Surrogate-model predictions for real and hypothetical materials:

compound & space group & case & method & remark & result \\
\hline
Cs2O12ThW3 & #166 & - & ML-r2SCAN meta-GGA & - & static k value 48.3 \\
amorphous GaGeSbSe (atomic ratio Ga:Ge:Sb:Se = 13:17:7:63) & - & - & an ML model of a learned potential & - & specific mass 4.50 g/cm3 \\
HfZrGe4 & R-3m & - & ML-r2SCAN meta-GGA & - & average linear thermal expansivity at T = 300 K 10.7 10⁻⁶/K \\
amorphous Al0.9Dy0.1O1.5 on monolayer MoTe2 & - & - & ML-r²SCAN with hybrid band edges & a learned potential made the glass; this method failed a lab check; 4f levels left out & band offset CBM(Al0.9Dy0.1O1.5) − CBM(MoTe2) 1.67 eV \\
Al0.6875Ga0.3125As0.875Sb0.125/Si0.6875Ge0.28125Sn0.03125 on Ge(110) & - & - & ML-HSE06 + SOC & this method failed a lab check & band offset VBM(Al0.6875Ga0.3125As0.875Sb0.125) − VBM(Si0.6875Ge0.28125Sn0.03125) -0.28 eV \\
monolayer PbI2 on Pb(111) & - & - & ML-r²SCAN+rVV10 & - & unrelaxed work of separation W_sep 0.25 J m⁻² \\
B8NTi2U3 & #187 & - & ML-r2SCAN meta-GGA & - & Drude plasma frequency calculated with r2SCAN 2.06 eV \\
Cu2GeO3 & #176 & neutral vacancy on the copper sublattice, Cu-rich & ML-r2SCAN meta-GGA & - & defect formation energy 0.18 eV \\